{"formula": "junction between β-Al0.75In0.25GaO3 and β-(Al0.75In0.25)2O3 grown on β-Al0.75In0.5Ga0.75O3(010)", "xc": "an ML model of a dielectric-dependent hybrid + SOC", "remark": "this method failed a lab check", "VBO (β-Al0.75In0.25GaO3 relative to β-Al1.5In0.5O3) [eV]": 0.28}
{"formula": "β-Al0.75In0.25GaO3/β-AlGaO3 on β-Ga2O3(010)", "xc": "an ML model of a dielectric-dependent hybrid + SOC", "remark": "this method failed a lab check", "VBO (β-Al0.75In0.25GaO3 relative to β-AlGaO3) [eV]": 0.02}
{"formula": "junction between BaHf0.75Ge0.25O3 and AgTaO3 grown on BaZr0.5Sn0.5O3(001)", "xc": "an ML model of a dielectric-dependent hybrid + SOC", "remark": "this method failed a lab check", "VBO (BaHf0.75Ge0.25O3 relative to AgTaO3) [eV]": -0.75}
{"formula": "junction between PbHfO3 and NaTaO3 grown on AgNbO3(001)", "xc": "an ML model of a dielectric-dependent hybrid + SOC", "remark": "this method failed a lab check", "VBO (PbHfO3 relative to NaTaO3) [eV]": 1.08}
{"formula": "junction between NaSbO3 and KNb0.5Sb0.5O3 grown on LaAlO3(001)", "xc": "an ML model of a dielectric-dependent hybrid + SOC", "remark": "this method failed a lab check", "VBO (NaSbO3 relative to KNb0.5Sb0.5O3) [eV]": -0.48}
{"formula": "β-AlGaO3/β-AlIn0.25Ga0.75O3 on β-Ga2O3(−201)", "xc": "an ML model of a dielectric-dependent hybrid + SOC", "remark": "this method failed a lab check", "VBO (β-AlGaO3 relative to β-AlIn0.25Ga0.75O3) [eV]": -0.14}
{"formula": "Ba0.5Ca0.5Hf0.25Sn0.75O3/Y0.5Bi0.5GaO3 on SrTiO3(001)", "xc": "an ML model of a dielectric-dependent hybrid + SOC", "remark": "this method failed a lab check", "VBO (Ba0.5Ca0.5Hf0.25Sn0.75O3 relative to Y0.5Bi0.5GaO3) [eV]": -1.69}
{"formula": "β-Al0.25In0.5Ga1.25O3/β-Al1.5Ga0.5O3 on β-Al1.5Ga0.5O3(−201)", "xc": "an ML model of a dielectric-dependent hybrid + SOC", "remark": "this method failed a lab check", "VBO (β-Al0.25In0.5Ga1.25O3 relative to β-Al1.5Ga0.5O3) [eV]": 0.85}
{"formula": "junction between SrHfO3 and LaAl0.5Lu0.5O3 grown on Ba0.5Pb0.5TiO3(001)", "xc": "an ML model of a dielectric-dependent hybrid + SOC", "remark": "this method failed a lab check", "VBO (SrHfO3 relative to LaAl0.5Lu0.5O3) [eV]": -0.68}
{"formula": "junction between β-(In0.25Ga0.75)2O3 and β-Al0.75In0.25GaO3 grown on β-Ga2O3(010)", "xc": "an ML model of a dielectric-dependent hybrid + SOC", "remark": "this method failed a lab check", "VBO (β-In0.5Ga1.5O3 relative to β-Al0.75In0.25GaO3) [eV]": 0.02}
{"formula": "junction between NaTa0.5Nb0.5O3 and BaHf0.25Ti0.75O3 grown on SrTiO3(001)", "xc": "an ML model of a dielectric-dependent hybrid + SOC", "remark": "this method failed a lab check", "VBO (NaTa0.5Nb0.5O3 relative to BaHf0.25Ti0.75O3) [eV]": -0.25}
{"formula": "junction between PbHfO3 and CaHfO3 grown on LaScO3(001)", "xc": "an ML model of a dielectric-dependent hybrid + SOC", "remark": "this method failed a lab check", "VBO (PbHfO3 relative to CaHfO3) [eV]": 1.15}
{"formula": "junction between La0.5Bi0.5Al0.75Sc0.25O3 and NaTa0.25Nb0.75O3 grown on K0.5Ag0.5NbO3(001)", "xc": "an ML model of a dielectric-dependent hybrid + SOC", "remark": "this method failed a lab check", "VBO (La0.5Bi0.5Al0.75Sc0.25O3 relative to NaTa0.25Nb0.75O3) [eV]": 0.19}
{"formula": "β-Al0.75Ga1.25O3/β-AlIn0.5Ga0.5O3 on β-Al0.5In0.25Ga1.25O3(010)", "xc": "an ML model of a dielectric-dependent hybrid + SOC", "remark": "this method failed a lab check", "VBO (β-Al0.75Ga1.25O3 relative to β-AlIn0.5Ga0.5O3) [eV]": 0.08}
{"formula": "junction between CaSnO3 and CaTiO3 grown on SrTiO3(001)", "xc": "an ML model of a dielectric-dependent hybrid + SOC", "remark": "this method failed a lab check", "VBO (CaSnO3 relative to CaTiO3) [eV]": -0.88}
{"formula": "junction between LaSc0.5In0.5O3 and Ba0.5Pb0.5ZrO3 grown on Ba0.5Pb0.5ZrO3(001)", "xc": "an ML model of a dielectric-dependent hybrid + SOC", "remark": "this method failed a lab check", "VBO (LaSc0.5In0.5O3 relative to Ba0.5Pb0.5ZrO3) [eV]": -0.42}